# Properties predicted by machine learning for possibly hypothetical materials

- SrMnF5 (C2/c): ML-r2SCAN meta-GGA ion-clamped dielectric constant (r²SCAN) 2.29
- lead(II) orthovanadate (C2): ML-r2SCAN meta-GGA high-frequency relative permittivity 4.93